| formula | symmetry | system | theory | result |
|---|---|---|---|---|
| Nb2PdTe3 | I4/mmm | - | ML-r2SCAN | volume-specific absorption cross-section σ_abs/V of a small sphere in H₂O (400–700 nm) 13.2 μm²/μm³ |
| YScTe | P4/nmm | - | ML-PBEsol | mass per unit volume 5.82 g/cm3 |
| LuCo3O6(10-1) surface | C2/m | - | ML-r2SCAN+U | energy of occupied surface states above the valence band maximum 0.392 eV |
| Sr2HoNbO6 | P63/mmc | - | ML-r2SCAN | transverse speed of sound 3.02 km s⁻¹ |
| Cr2MnGaO5 | Ima2 | - | ML-HSE06 | birefringence 0.071 |
| KPrTe2 | R-3m | - | ML-r2SCAN | ΔE(VB1–VB2) 0.001 eV |
| Rb4BiPa3O12 | P21/c | - | ML-r2SCAN shifted to the HSE06 gap | Abbe no. 17.1 |
| GaB2Se2S4 | P4/mmm | - | ML-r2SCAN | plasma frequency along the direction where it is lowest 0.58 eV |
| Ba3Ca2HfTiN6 | C2/c | T/K = 300 | ML-r2SCAN | phonon thermal conductivity for a grain size of 100 nm 1.91 W/(m K) |
| Si11Ge11H16O8 | Cm | - | ML-r2SCAN with spin–orbit coupling | valence-band spin splitting 0.09 meV |
| Mn2VGa10Pt7 | P-6m2 | - | ML-r2SCAN | estimated E_g (with SOC) 0.00 eV |
| Sr2Ga8Bi | C2/m | - | ML-r2SCAN | energy of formation including the spin-orbit interaction -0.29 eV/atom |